Machine-learning estimates, not calculations

According to ML-predicted r2SCAN+rVV10, Fm-3m Ag(111) on Fd-3m ScNi2(111) has a work per unit area to separate the interface into two free surfaces of 3.02 J m⁻².

At the ML-predicted r2SCAN+rVV10 level, Fm-3m TiN(100) on P42/mnm CoGa3(001) shows a work per unit area to separate the interface into two free surfaces of 2.01 J m⁻².

At the ML-predicted r2SCAN+rVV10 level, W(110) in contact with RuO2(101) (remark: this method has passed no lab check, and failed one on pairs that react) shows a reversible work per unit area to separate the interface into two free surfaces of 4.68 J m⁻².

According to ML-predicted r2SCAN+rVV10, hexagonal TaB2(10-11)/tetragonal TiH2(101) has a work per unit area to separate the interface into two free surfaces of 2.58 J m⁻².

According to ML-predicted r2SCAN+rVV10, Pd(111) in contact with ε-TaN-structured TaN(10−11) (remark: this method has passed no lab check, and failed one on pairs that react) has a reversible work per unit area to separate the interface into two free surfaces of 3.58 J m⁻².

According to ML-predicted r2SCAN+rVV10, orthorhombic BaPd(010)/cubic TmTl(111) has a work per unit area to separate the interface into two free surfaces of 1.32 J m⁻².

According to ML-predicted r2SCAN+rVV10, Fd-3m LuRh2(110) on P63/mcm Ti5Si3(10-11) has a work per unit area to separate the interface into two free surfaces of 4.62 J m⁻².

According to ML-predicted r2SCAN+rVV10, orthorhombic ZrSi(001)/tetragonal Mn3Ga(001) has a work per unit area to separate the interface into two free surfaces of 2.81 J m⁻².

According to ML-predicted r2SCAN+rVV10, orthorhombic ZrSi2(021)/cubic Pd(111) has a work per unit area to separate the interface into two free surfaces of 4.25 J m⁻².

According to ML-predicted r2SCAN+rVV10, tetragonal CoGa3(100)/cubic GdSb(100) has a work per unit area to separate the interface into two free surfaces of 1.59 J m⁻².

According to ML-predicted r2SCAN+rVV10, hexagonal NdGa2(0001)/cubic Nb3Au(111) has a work per unit area to separate the interface into two free surfaces of 3.48 J m⁻².

At the ML-predicted r2SCAN+rVV10 level, hexagonal C(0001)/rhombohedral TeO3(11-20) (remark: this method failed a lab check: work of separation) shows a work per unit area to separate the interface into two free surfaces of 0.52 J m⁻².

According to ML-predicted r2SCAN+rVV10, cubic Fe(111)/SiO2(001) (I-42d) (remark: this method failed a lab check: work of separation) has a work per unit area to separate the interface into two free surfaces of 2.19 J m⁻².

At the ML-predicted r2SCAN+rVV10 level, rhombohedral ZnPdF6(0001)/rhombohedral AlF3(0001) shows a work per unit area to separate the interface into two free surfaces of 0.48 J m⁻².

At the ML-predicted r2SCAN+rVV10 level, cubic CdTe(100)/tetragonal HgI2(001) shows a work per unit area to separate the interface into two free surfaces of 0.27 J m⁻².

At the ML-predicted r2SCAN+rVV10 level, cubic RuAl(100)/orthorhombic Sr3Sn2O7(100) (remark: this method failed a lab check: work of separation) shows a work per unit area to separate the interface into two free surfaces of 1.34 J m⁻².

At the ML-predicted r2SCAN+rVV10 level, Pb(111) in contact with Mo2C(110) (remark: this method has passed no lab check, and failed one on pairs that react) shows a reversible work per unit area to separate the interface into two free surfaces of 2.35 J m⁻².

At the ML-predicted r2SCAN+rVV10 level, orthorhombic ScAlO3(001)/cubic K3AuO(110) shows a work per unit area to separate the interface into two free surfaces of 0.77 J m⁻².

According to ML-predicted r2SCAN+rVV10, cubic Co2FeGa(111)/cubic ZrO2(111) (remark: this method failed a lab check: work of separation) has a work per unit area to separate the interface into two free surfaces of 1.81 J m⁻².

At the ML-predicted r2SCAN+rVV10 level, P4/nmm LiOH(001) on Fddd Ag2SeO4(011) shows a work per unit area to separate the interface into two free surfaces of 0.4 J m⁻².

At the ML-predicted r2SCAN+rVV10 level, tetragonal TaNi2(112)/orthorhombic SiSe2(110) (remark: this method failed a lab check: work of separation) shows a work per unit area to separate the interface into two free surfaces of 1.04 J m⁻².

According to ML-predicted r2SCAN+rVV10, cubic YPt3(100)/tetragonal AgLaOS(102) (remark: this method failed a lab check: work of separation) has a work per unit area to separate the interface into two free surfaces of 1.87 J m⁻².

At the ML-predicted r2SCAN+rVV10 level, hexagonal ThIr5(10-10)/tetragonal Li2CN2(101) (remark: this method failed a lab check: work of separation) shows a work per unit area to separate the interface into two free surfaces of 0.91 J m⁻².

At the ML-predicted r2SCAN+rVV10 level, cubic BAs(110)/rhombohedral KLaTe2(10-14) shows a work per unit area to separate the interface into two free surfaces of 0.57 J m⁻².

At the ML-predicted r2SCAN+rVV10 level, hexagonal MgB2(10-11)/cubic Cu2O(110) (remark: this method failed a lab check: work of separation) shows a work per unit area to separate the interface into two free surfaces of 1.93 J m⁻².

According to ML-predicted r2SCAN+rVV10, cubic YRh2(111)/cubic InSb(100) (remark: this method failed a lab check: work of separation) has a work per unit area to separate the interface into two free surfaces of 2.86 J m⁻².

At the ML-predicted r2SCAN+rVV10 level, Pm-3m BaZrO3(100) on R-3m RbErS2(0001) shows a work per unit area to separate the interface into two free surfaces of 0.38 J m⁻².

According to ML-predicted r2SCAN+rVV10, rhombohedral RbHoS2(0001)/orthorhombic KAuO2(011) has a work per unit area to separate the interface into two free surfaces of 0.32 J m⁻².

At the ML-predicted r2SCAN+rVV10 level, Pm-3m ZrRu(110) on P6/mmm ThNi2(10-11) shows a work per unit area to separate the interface into two free surfaces of 3.34 J m⁻².

According to ML-predicted r2SCAN+rVV10, Re(0001) in contact with ZnO(11−20) (remark: this method failed a lab check: a work of adhesion's change between two substrates) has a reversible work per unit area to separate the interface into two free surfaces of 2 J m⁻².

According to ML-predicted r2SCAN+rVV10, monoclinic ScAl3N4(010) [wurtzite (11-20)]/4H SiC(11-20) has a work per unit area to separate the interface into two free surfaces of 4.31 J m⁻².

At the ML-predicted r2SCAN+rVV10 level, I4/mcm Pt3Ge(112) on Pnma PtGe(001) shows a work per unit area to separate the interface into two free surfaces of 2.81 J m⁻².